Rough figures, taken from calculations and perturbed at random.

Result for Sb in place of N at the interface of AlN on GaN(0001) (2.85×10¹⁴ per cm²), approximate r²SCAN level, dopant energy in bulk AlN relative to bulk GaN: about 2.08 eV.
Approximate HSE puts the ε(-/0) − E_v for the (Be_{Al} + Li_{Al}) complex in 2H-AlN at 0.62 eV.
Property: rigid work of separation; system: Au3Re in contact with SiO2 (remark: a learned potential made the glass); approximate r²SCAN value: 0.1 J m-2.
With the approximate HSE functional, the E_bind (energy cost of separating the pair) for neutral pair from neutral constituents for the (F_{O} + Ga_{Zn}) complex in wurtzite ZnO works out to -1.06 eV.
Q: What is the approximate HSE E_bind (energy cost of separating the pair) for (O_{i}–O_{i})²⁻ formed from O_{i}²⁻ + O_{i}⁰ for interstitial O next to interstitial O in hexagonal La2O3 (P-3m1)? A: 0.05 eV.
The approximate HSE prediction for the migration barrier E_m in the [0 0 1] direction of Au_{i} migration in β-Si3N4 (P63/m, -1 charge state) is about 0.38 eV.
System: a Σ7(123) Rh GB whose interstitial site 2 is occupied by O; functional: approximate r²SCAN (Ansatz, on a learned potential's structure, grain ang: 14, mesh ang: 32, relaxed ang: 10); mean segregation energy ΔE_seg per point defect: -0.73 eV.
Applied to I dissolved in Ru at 450 K, approximate r²SCAN gives the free energy change per solute atom on segregation from the bulk to grain boundaries as about -1.5 eV.
Within the approximate r²SCAN approximation, the ε(0/2+) − E_v for the (Mg_{Hf} + W_{Hf}) complex in monoclinic HfO2 (P21/c) (remark: the host may rearrange around Mg_Hf–W_Hf(+2)) takes the value about 0.4 eV.
The approximate HSE value of the E_bind (energy cost of separating the pair) for neutral pair from neutral constituents for In on Ga's site next to In on Ga's site in β-Ga2O3 (C2/m) is 0.28 eV.
We consider the (Al_{Ti} + H_{i}) complex in antiferrodistortive SrTiO3 (remark: sensitive to the host's soft mode; the perfect host can distort, which the reference lacks), for which the approximate HSE E_bind (energy cost of separating the pair) for neutral pair from neutral constituents is about 3.08 eV.
Density functional theory with approximate HSE puts the E_bind (energy cost of separating the pair) for (S_{N}–H_{i})⁰ formed from S_{N}⁺ + H_{i}⁻ for S on N's site next to interstitial H in wurtzite GaN (P63mc) at about 0.8 eV.
The approximate HSE06 + SOC number for the conduction band step from Al0.375Ga0.625As to AlAs0.75P0.25 of the AlGaAs (37.5% Al)/AlAsP (25% P) heterojunction grown on Al0.375Ga0.625As(001) is -0.25 eV.
